ML-r²SCAN+rVV10 gives a neutral Sb monovacancy (VSb) in SbPtTe (space group P213) (under antimony-rich conditions) a defect formation energy of 1.73 eV.